Task: estimate the ML-r²SCAN+rVV10 result for P4/mmm NbIr(101) on a P4/nmm ZrSiSe(001) substrate (remark: this method failed a lab check).
Answer: separation work 1.7 J m⁻²

Task: estimate the ML-r²SCAN+rVV10 result for AgGeSbS3 in Pbam.
Answer: electron band mass 0.5 mₑ